# ML estimates for materials that may not exist

When melt-quenched amorphous Zr0.54Hf0.33Si0.13O2 is calculated with ML-r2SCAN+rVV10 (remark: a learned potential made the glass), the Young's modulus is 131 GPa. We ran ML-r2SCAN+rVV10 on K2O2 [P63/mmc, No. 194] (T = 300 K) and found that its isotopically pure lattice thermal conductivity is 3.03 W/(m K). When the (10-10) surface of NaSc3Zn5O10 [R32] is calculated with ML-PBEsol, the ionization energy is 5.33 eV. We ran ML-r2SCAN on the C–H exchange defect in C18H12N4 [P-1, No. 2] (charge: 0) and found that its energy to exchange two nearby atoms is 0.84 eV. When Pm-3m Sc3InN(111) on Fm-3m Au(111) is calculated with ML-r2SCAN+rVV10 (remark: this method failed a lab check), the work of separation is 3.56 J/m². We ran ML-r2SCAN+rVV10 on amorphous Zr90Al10 oxynitride with 32% N (remark: a learned potential made the glass) and found that its Young's modulus is 150 GPa. When Ru11Ni2In6Y3 [P21/m, No. 11] is calculated with ML-r2SCAN, the predicted band gap is 0.00 eV. When the Si0.25Ge0.75/Si0.4375Ge0.5625 heterojunction (substrate: Si(110)) is calculated with ML-HSE06+SOC (remark: this method failed a lab check), the hole barrier from the first layer into the second is 0.21 eV. We ran ML-r2SCAN+U+rVV10 on Au2MnF8 [P21/c, No. 14] and found that its formation energy is -1.66 eV per atom. When a dilute Mn dopant in C [P63/mmc, No. 194] is calculated with ML-r2SCAN+rVV10, the heat of solution from its element is 5.04 eV. When Cmcm YSi(111) on R-3m GeSb2Te4(0001) is calculated with ML-r2SCAN+rVV10 (remark: this method failed a lab check), the work of separation is 0.79 J/m². We ran ML-r2SCAN+rVV10 with HSE06 band edges on monolayer MoSi2N4/As (0001) (remark: this method failed a lab check) and found that its electron barrier is 0.87 eV. When melt-quenched amorphous Si0.44Sr0.43Ta0.07Ti0.06O1.605 is calculated with ML-r2SCAN (remark: a learned potential made the glass), the formation energy is -3.16 eV/atom. We ran ML-r2SCAN on Mn in the Cu matrix (T = 450 K) and found that its free energy of segregation to grain boundaries is -0.24 eV. When P6/mmm SrAg5(0001) on F-43m GaSb(111)A is calculated with ML-r2SCAN+rVV10 with HSE06 band edges (remark: this method failed a lab check), the electron barrier is 0.50 eV. When double perovskite UMgBa2O6 is calculated with ML-r2SCAN, the electronic permittivity by r2SCAN is 4.11. We ran ML-r2SCAN+rVV10 on Rh3CdTe4 [C2/m, No. 12] and found that its formation energy is -0.36 eV per atom. When Ta2B3RhO11 [P21, No. 4] is calculated with ML-r2SCAN, the formation energy is -2.50 eV per atom. When UNa2SiO6 [P42/m, No. 84] is calculated with ML-r2SCAN (remark: without LO-TO splitting), the highest zone-center phonon is 1031 cm⁻¹. When monolayer PbI2/TiN (110) is calculated with ML-r2SCAN+rVV10, the unrelaxed work of separation is 1.61 J/m². We ran ML-r2SCAN on the a-SiO2/a-HfO2 interface with Gd–Li oxide interlayer (cation ratio 75:25) (remark: a learned potential made the glass; this method failed a lab check; the HfO2 is largely crystalline) and found that its threshold shift is -0.616 V. When melt-quenched amorphous Si0.62Ti0.38OxNy (N/(N+O) = 0.3) is calculated with ML-r2SCAN (remark: a learned potential made the glass), the formation energy is -2.31 eV/atom. When the (100) face of Zn4TiIr2 [C2/m, No. 12] is calculated with ML-r2SCAN+rVV10, the surface energy is 1.50 J/m². When monolayer GaS/Rh (100) is calculated with ML-r2SCAN+rVV10, the unrelaxed work of separation is 1.46 J/m².